A fitted model's guesses for real and hypothetical materials (not calculations)

Li₃LuO₃ (lithium lutetium oxide) (R3̄, no. 148) was studied in ML-r²SCAN + SOC, where its CB spin splitting equals 0 meV.
CoSnO3 (R-3) was studied in ML-r²SCAN + SOC, where its CB spin splitting equals 0 meV.
Within ML-r²SCAN + SOC, CuNi(PO4)2 (C2/m) is found to have a CB spin splitting of 0 meV.
Within ML-r²SCAN + SOC, Cs4Ag2AsP (C2/m) is found to have a CB spin splitting of 0 meV.
Within ML-r²SCAN + SOC, SrSiS₃ (P2₁/c, no. 14) is found to have a CB spin splitting of 0 meV.
Within ML-r²SCAN + SOC, Ba2ScAsO6 (Fm-3m) is found to have a CB spin splitting of 0 meV.
MgTa₂Rh₃Sb₃ (magnesium tantalum rhodium antimonide) (Cc, no. 9) was studied in ML-r²SCAN + SOC, where its CB spin splitting equals 1 meV.
Within ML-r²SCAN + SOC, KCd2AlO4 (I-42m) is found to have a CB spin splitting of 0 meV.
Li4Ca3AlPN6 (P2/m) was studied in ML-r²SCAN + SOC, where its CB spin splitting equals 0 meV.
NaBe₂AlS₄ (sodium beryllium aluminum sulfide) (I4̄2m, no. 121) was studied in ML-r²SCAN + SOC, where its CB spin splitting equals 0 meV.
Within ML-r²SCAN + SOC, CH₃O₃SSn (Pm, no. 6) is found to have a CB spin splitting of 9 meV.
I₄H₁₄Cl₂N₂ (P2₁/c, no. 14) was studied in ML-r²SCAN + SOC, where its CB spin splitting equals 0 meV.
GaAg₅HgH₃I₅ (Cm, no. 8) was studied in ML-r²SCAN + SOC, where its CB spin splitting equals 5 meV.
Within ML-r²SCAN + SOC, HgGaAlSe₄ (mercury gallium aluminum selenide) (I4̄, no. 82) is found to have a CB spin splitting of 0 meV.
Within ML-r²SCAN + SOC, Na3MgH5 (P4/mbm) is found to have a CB spin splitting of 0 meV.
Na₂MgGe₂S₆ (Cc, no. 9) was studied in ML-r²SCAN + SOC, where its CB spin splitting equals 0 meV.